MgHg2Ga3(110) slab (P4mm, no. 99)
functional: ML-r2SCAN
surface energy: 0.4 J/m²

amorphous Ta35Ti24Y22Zr19 oxide
functional: ML-r2SCAN with HSE06's shift
remark: a learned potential made the glass; this method failed a lab check
predicted Tauc gap: 4.4 eV